compound; space group; functional; result
Co2GaO6; P-31m, #162; ML-r2SCAN+U; C11 393 GPa
VMg3O4; Pm-3m, #221; ML-r2SCAN+U; minimum lattice thermal conductivity 2.54 W/m-K
Zn2VTi3N2; P3m1, #156; ML-DFT-r2SCAN; C12 79 GPa
ordered AgGaTe1.5S0.5; C2, #5; ML-r2SCAN+rVV10; vibrational energy at 0 K 25.0 meV/atom